# Values estimated by a neural network

| Formula | Symmetry | Case | Method | Energy required to interchange two atoms on nearby lattice sites [eV] |
|---|---|---|---|---|
| NiRuP4 | P2/m | Ni and Ru on each other's sites, charge: 0 | ML-DFT-r2SCAN | 0.45 |
| La2OS2 | Ibam, no. 72 | sulfur–lanthanum anti-site defect pair, charge: 0 | ML-DFT-r2SCAN | 7.31 |
| Zn2Si3O8 | P4332, no. 212 | silicon–zinc anti-site defect pair, charge: 0 | ML-DFT-r2SCAN | 3.14 |
| LiMg4InGaAgS8 | P21/m, no. 11 | gallium–magnesium anti-site defect pair, charge: 0 | ML-DFT-r2SCAN | 0.40 |
| CoGe2F6 | P-4, no. 81 | germanium–cobalt anti-site defect pair, charge: 0 | ML-r²SCAN+U | 1.35 |
| Ta2Zn9PdRh8Au2 | P1, no. 1 | rhodium–tantalum anti-site defect pair, charge: 0 | ML-DFT-r2SCAN | 1.33 |
| InAlSb2 | P-4m2 | Al and In on each other's sites, charge: 0 | ML-DFT-r2SCAN | -0.03 |
| EuMgPb | Pnma, no. 62 | lead–magnesium anti-site defect pair, charge: 0 | ML-DFT-r2SCAN | 1.54 |
| Mn3AsC | Pm-3m, no. 221 | manganese–arsenic anti-site defect pair, charge: 0 | ML-DFT-r2SCAN | 3.78 |
| NiGeSi | C2, no. 5 | nickel–silicon anti-site defect pair, charge: 0 | ML-DFT-r2SCAN | 1.68 |
| Hf4AlZn3C5 | P-62c, no. 190 | aluminum–hafnium anti-site defect pair, charge: 0 | ML-DFT-r2SCAN | 2.24 |
| YSi4 | I4/mmm, no. 139 | silicon–yttrium anti-site defect pair, charge: 0 | ML-DFT-r2SCAN | 2.95 |
| Zr3Si2 | P4/mbm, no. 127 | zirconium–silicon anti-site defect pair, charge: 0 | ML-DFT-r2SCAN | 4.94 |
| Sr3Ge5S12 | Ia-3d | Ge and Sr on each other's sites, charge: 0 | ML-r²SCAN+rVV10 | 1.74 |
| BeAl4S7 | Cc | Be and Al on each other's sites, charge: 0 | ML-r²SCAN+rVV10 | 0.53 |
| Pd3Zr | Pm-3m, no. 221 | palladium–zirconium anti-site defect pair, charge: 0 | ML-DFT-r2SCAN | 2.40 |
| Lu2Pd2Pb | P4/mbm | Pb and Pd on each other's sites, charge: 0 | ML-DFT-r2SCAN | 1.42 |
| Ba2RhPd | R-3m | Ba and Rh on each other's sites, charge: 0 | ML-DFT-r2SCAN | 3.26 |
| Ta3B2 | P4/mbm, no. 127 | boron–tantalum anti-site defect pair, charge: 0 | ML-DFT-r2SCAN | 10.21 |
| Hf5Ru8In5 | C2/m, no. 12 | indium–ruthenium anti-site defect pair, charge: 0 | ML-DFT-r2SCAN | 1.66 |
| BaGeTe2 | R3m, no. 160 | germanium–barium anti-site defect pair, charge: 0 | ML-r²SCAN+rVV10 | 0.54 |
| MgGeS2 | I-42d, no. 122 | germanium–magnesium anti-site defect pair, charge: 0 | ML-DFT-r2SCAN | 0.70 |
| Fe2Ge | Pnma | Ge and Fe on each other's sites, charge: 0 | ML-DFT-r2SCAN | 1.53 |
| GeZrO4 | P-1, no. 2 | germanium–zirconium anti-site defect pair, charge: 0 | ML-DFT-r2SCAN | 1.89 |
| VGe | P213, no. 198 | vanadium–germanium anti-site defect pair, charge: 0 | ML-DFT-r2SCAN | 2.66 |
| CaHfO3 | Pnma, no. 62 | calcium–hafnium anti-site defect pair, charge: 0 | ML-DFT-r2SCAN | 2.25 |
| Zn2ZrIn | Fm-3m, no. 225 | indium–zinc anti-site defect pair, charge: 0 | ML-DFT-r2SCAN | 0.59 |
| Cu5Ge2Se7 | Cc | Cu and Ge on each other's sites, charge: 0 | ML-DFT-r2SCAN | 1.09 |
| PbS2 | P-3m1, no. 164 | sulfur–lead anti-site defect pair, charge: 0 | ML-r²SCAN+rVV10 | 2.52 |
| CuPd2Rh3 | P-6m2, no. 187 | copper–rhodium anti-site defect pair, charge: 0 | ML-DFT-r2SCAN | -0.20 |
| Tl4PbI6 | R-3c, no. 167 | thallium–lead anti-site defect pair, charge: 0 | ML-r²SCAN+rVV10 | 0.37 |
| Be5Cd2Hg3S10 | P4/mbm, no. 127 | beryllium–mercury anti-site defect pair, charge: 0 | ML-r²SCAN+rVV10 | 0.23 |